Surrogate-model predictions

* fluorite CaF2, mobile interstitial I, q = -1: ML-r2SCAN activation energy for migration 0.96 eV
* beta-Ga2O3, Mo substituting for Ga paired with Sn substituting for Ga: surrogate HSE06 complex binding energy, Mo_Ga(+1) + Sn_Ga(+1) → Mo_Ga–Sn_Ga(+2) -0.37 eV
* monoclinic ZrO2, nearest-neighbour configuration of C occupying one O site and O at an interstitial site: ML-predicted HSE06 (remark: shallow levels aren't counted) location of ε(0/-2) above the valence band edge 3.73 eV
* Y2O3 in Ia-3, Co migration by the interstitial mechanism, bixbyite, charge +2: ML-predicted r2SCAN rate-limiting migration barrier 1.09 eV